Surrogate-model predictions

Crystal; Symmetry; Case; Functional; Result
monoclinic HfO2; P21/c; Nb_Hf-W_Hf complex; ML-HSE06; complex binding energy with E_F at mid-gap -0.11 eV
zinc-blende SiGe; -; first-neighbour pair formed by P occupying one Ge site and the H-on-Ge substitution, an ordered alloy; estimated HSE06; E_B (neutral) 1.49 eV
wurtzite ZnO; -; complex of gallium substituting for zinc and strontium substituting for zinc; estimated HSE06; E_B (neutral) 0.05 eV
monoclinic ZrO2; P21/c; substitutional Hf on the Zr site with O at a site normally held by Zr as its nearest neighbour; estimated HSE06; binding energy (positive if they attract) (Hf_Zr(0) + O_Zr(-4) → Hf_Zr–O_Zr(-4)) 0.22 eV